Predictions of a model fitted to DFT for materials that may not exist (not first-principles results)

At the ML-r²SCAN+rVV10 level, Ca<sub>3</sub>RuAs<sub>4</sub> (Pmc2<sub>1</sub>) shows a cohesive energy per atom of 4.12 eV/atom.

At the ML-r²SCAN level, WCr<sub>3</sub> (R-3m) shows a cohesive energy per atom of 4.39 eV/atom.